Calculated results with some random noise added

silicon, +1 state of Br(i) by approximate r2SCAN (remark: The program warned of excitonic_instability at the lowest form or on the highest hop, so an electronic state may not be the lowest; At the highest saddle the closed shell isn't the lowest electronic state; If the spin changes on the way, to 2 unpaired electrons, the barrier in r2SCAN in the smaller cell could be as low as 1.60 eV) → energy barrier for diffusion (excluding formation) (in all three dimensions) 2.03 eV
C, N_C-V_C pair, q = -1, diamond-cubic, unpaired electrons: 2 by approximate r2SCAN (remark: If the spin changes on the way, to 0 unpaired electrons, the barrier in r2SCAN could be as low as 5.76 eV; If the spin changes on the way, to 0 unpaired electrons, the barrier in HSE06 could be as low as 6.05 eV, or lower if opposite spins part) → activation energy for migration (in all three dimensions) 6.46 eV
CdTe, vacancy-assisted As on Te sites (with V_Te) carrying total charge +1, zinc-blende by approximate r2SCAN → rate-limiting migration barrier (in all three dimensions) 1.5 eV
La2O3, Sn_La with a neighbouring V_La [-2], hexagonal by approximate r2SCAN → activation energy for migration (within the (0 0 1) plane) 0.95 eV
MgO, mobile interstitial Zn in charge state 0, rock-salt by approximate r2SCAN → long-range migration barrier (in all three dimensions) 0.74 eV
fluorite-type CoSi2, Nb_Co + V_Co complex by approximate r2SCAN → migration enthalpy (in all three dimensions) 2.46 eV